Predictions of a model fitted to DFT for known or invented materials (not simulated directly)

[ML-DFT (r2SCAN)] amorphous Si70Ba30 oxynitride with 45% N (remark: a learned potential made the glass): static dielectric constant = 10.1
[ML-DFT (r2SCAN)] GdKO6SrW in F-43m: m_h = 2.22 m_e